At the ML-r2SCAN+rVV10 level, melt-quenched amorphous Zr–Ta–Al–O (13.6 at.% Zr, 12 at.% Ta, 6.8 at.% Al and 67.5 at.% O) (remark: a learned potential made the glass) shows a density ρ of 6.2 g/cm3.
At the ML-r2SCAN+rVV10 level, amorphous Ta59Ge26In10Pt5 oxide (remark: a learned potential made the glass) shows a density ρ of 6.7 g/cm3.
At the ML-r2SCAN+rVV10 level, melt-quenched amorphous Te–Pb–O (29.1 at.% Te, 6.4 at.% Pb and 64.5 at.% O) (remark: a learned potential made the glass) shows a density ρ of 6.1 g/cm3.
At the ML-r²SCAN level, a-CoNbB (atomic ratio Co:Nb:B = 51:23:26) (remark: a learned potential made the glass) shows a density ρ of 8.2 g/cm3.
At the ML-r2SCAN+rVV10 level, amorphous Ta50Y29Mg21 oxide (remark: a learned potential made the glass) shows a density ρ of 6.7 g/cm3.
At the ML-r2SCAN+rVV10 level, melt-quenched amorphous Mg3Se7 (remark: a learned potential made the glass) shows a density ρ of 4.0 g/cm3.
At the ML-r2SCAN+rVV10 level, melt-quenched amorphous Hf–Al–B–La–O–N (19.5 at.% Hf, 8.1 at.% Al, 5.5 at.% B, 3.7 at.% La, 60.1 at.% O and 3.2 at.% N) (remark: a learned potential made the glass) shows a density ρ of 7.1 g/cm3.
According to ML-r2SCAN+rVV10, melt-quenched amorphous Mg–Zn–Ge–W–O (16.8 at.% Mg, 11.9 at.% Zn, 6.6 at.% Ge, 5.7 at.% W and 59 at.% O) (remark: a learned potential made the glass) has a density ρ of 5.0 g/cm3.
According to ML-r2SCAN+rVV10, amorphous As13Sc35Se52 (remark: a learned potential made the glass) has a density ρ of 4.4 g/cm3.
At the ML-r²SCAN level, melt-quenched amorphous SrGeSiB (atomic ratio Sr:Ge:Si:B = 11:6:57:26) (remark: a learned potential made the glass) shows a density ρ of 3.8 g/cm3.
According to ML-r2SCAN+rVV10, amorphous Mg29Sb9S62 (remark: a learned potential made the glass) has a density ρ of 3.0 g/cm3.
At the ML-r2SCAN+rVV10 level, melt-quenched amorphous Zr–Sn–W–In–O (15.7 at.% Zr, 6.9 at.% Sn, 6.9 at.% W, 1.9 at.% In and 68.7 at.% O) (remark: a learned potential made the glass) shows a density ρ of 6.0 g/cm3.